Compound	Space group	Method	Shear modulus [GPa]
Ni8AuC8	Pmmn, no. 59	ML-r²SCAN	92
CaSi3O8	C2/m, no. 12	ML-r²SCAN	45.3
Nb5CuGe3	P63/mcm, no. 193	ML-r2SCAN+rVV10	107
Sc3ZnO	Cmcm, no. 63	ML-r2SCAN+rVV10	70